{"compound": "C₇Ti₁₀", "space_group": "#139", "method": "ML-r²SCAN", "electron-phonon resistivity at 300 K [uOhm cm]": 39.3}
{"compound": "GeNi₄", "space_group": "#87", "method": "ML-PBEsol", "electron-phonon resistivity at 300 K [uOhm cm]": 10.1}
{"compound": "Cr₂MnN₃", "space_group": "#64", "method": "ML-r²SCAN", "electron-phonon resistivity at 300 K [uOhm cm]": 44.1}
{"compound": "CrGe₂La", "space_group": "#62", "method": "ML-r²SCAN", "electron-phonon resistivity at 300 K [uOhm cm]": 135}
{"compound": "MgScW₄", "space_group": "#216", "method": "ML-r²SCAN", "electron-phonon resistivity at 300 K [uOhm cm]": 36.9}
{"compound": "Ca₉Mg₂PdSr₁₂", "space_group": "#187", "method": "ML-r²SCAN", "electron-phonon resistivity at 300 K [uOhm cm]": 46.3}
{"compound": "Zr2SbP", "space_group": "P63/mmc", "method": "ML-r²SCAN", "electron-phonon resistivity at 300 K [uOhm cm]": 28.9}
{"compound": "Al10Ni2Pd5Rh3", "space_group": "P4/mmm", "method": "ML-r²SCAN", "electron-phonon resistivity at 300 K [uOhm cm]": 12.8}
{"compound": "Cu₂₁ErTe₇Th₇Zn₁₂", "space_group": "#107", "method": "ML-r²SCAN", "electron-phonon resistivity at 300 K [uOhm cm]": 56}
{"compound": "Be₄NiPd", "space_group": "#216", "method": "ML-PBEsol", "electron-phonon resistivity at 300 K [uOhm cm]": 13.7}
{"compound": "GaSnY", "space_group": "#189", "method": "ML-PBEsol", "electron-phonon resistivity at 300 K [uOhm cm]": 43.8}
{"compound": "TbAl2", "space_group": "Fd-3m", "method": "ML-r²SCAN", "electron-phonon resistivity at 300 K [uOhm cm]": 40.0}
{"compound": "AuC₂InSc₄", "space_group": "#187", "method": "ML-r²SCAN", "electron-phonon resistivity at 300 K [uOhm cm]": 34.6}
{"compound": "AuTbPt6", "space_group": "P4/mmm", "method": "ML-r²SCAN", "electron-phonon resistivity at 300 K [uOhm cm]": 18.3}
{"compound": "Fe₃Ga₃HfNb₃Ti₅", "space_group": "#6", "method": "ML-r²SCAN", "electron-phonon resistivity at 300 K [uOhm cm]": 97}
{"compound": "B₆Fe₃₆Si₂₁U₇Y₂", "space_group": "#123", "method": "ML-PBEsol", "electron-phonon resistivity at 300 K [uOhm cm]": 92}